Estimates, from a fitted model

Columns: ML-estimated lattice constant c [ångströms]; ML-estimated formation energy [eV per atom]; ML-estimated total thermal conductivity [W/(m K)]
Sr3Co3Se7 (space group P63mc), 9.94 -1.2 1.2
tetragonal Zn3H2W2O10 (space group P43212, No. 96), 9.38 -1.9 1.7
tetragonal GdNb0.8Ti0.2O4 (space group I41/a, No. 88), 10.15 -3.4 2.9
Ho0.43Ga0.57VO4 (space group I41/amd), 6.55 -2.7 4.8
rhombohedral Fe4Ga3NdO12 (space group R32, No. 155), 11.29 -2.2 4.7
MoC (space group P-6m2), 3.009 -0.21 140
Er2TeO2 (space group P-3m1), 10.01 -3.2 4.1
tetragonal PbAgISe (space group P4/nmm, No. 129), 13.73 -0.42 0.35
tetragonal Tm4Si2Se3O7 (space group I41/amd, No. 141), 9.59 -3.1 2.6
hexagonal TiRbBr3 (space group P63cm, No. 185), 6.71 -1.7 0.73
tetragonal BaPSnCl (space group P4/nmm, No. 129), 14.37 -1.3 1.9
tetragonal Al4MnBr6 (space group P4/mnc, No. 128), 10.14 -1.0 1.4
hexagonal AlTiTaB (space group P63/mmc, No. 194), 9.13 -0.62 33
tetragonal KSe (space group I41/acd, No. 142), 9.15 -1.1 1.1
tetragonal SmFe0.25AsPd0.75O0.85F0.15 (space group P4/nmm, No. 129), 10.91 -2.0 2.2
SrFPbCoS3 (space group P4/nmm), 12.11 -1.5 1.0
Sm7La2S12 (space group P-6), 8.85 -2.4 1.3
Ga0.78In0.25Se2 (space group P-3m1), 10.24 -0.60 1.2
tetragonal CeSiRu2 (space group I41/amd, No. 141), 9.22 -0.72 9
tetragonal NiZnGeH (space group P4/nmm, No. 129), 8.06 -0.15 37
tetragonal MoCuBa2O6 (space group I4/m, No. 87), 8.03 -2.4 2.3
Na0.15Ag0.85GaSe2 (space group I-42d), 11.41 -0.58 0.62
As0.9Ti0.1 (space group P6/mmm), 6.55 -0.21 5.1
tetragonal Bi4Si2S3O7 (space group I41/amd, No. 141), 10.20 -1.6 1.5
Hg3Cu8In4 (space group P63mc), 5.81 -0.05 61
tetragonal BiPd5Tl (space group P4/mmm, No. 123), 7.82 -0.28 31
K2InH4BrO4 (space group P4/nmm), 5.66 -1.5 1.5
hexagonal Ru2ZrSr3O9 (space group P63/mmc, No. 194), 12.14 -2.6 2.1
tetragonal FeGd2Ge2 (space group P4/mbm, No. 127), 5.10 -0.74 2.1
tetragonal Mn2P0.05As0.95 (space group P4/nmm, No. 129), 6.36 -0.28 5.2
tetragonal SrCe2Se2O2 (space group P42/nmc, No. 137), 12.16 -3.1 2.0
hexagonal GaPtLa3Se7 (space group P63, No. 173), 6.22 -1.6 0.77